Estimates for ideal, clean interfaces

Nb4AlC3 (0001) (P6_3/mmc)/AlN (0001)A (P6_3mc) junction | surrogate r2SCAN+rVV10 (remark: this method failed a lab check: work of separation) | ideal work of separation 4.03 J/m²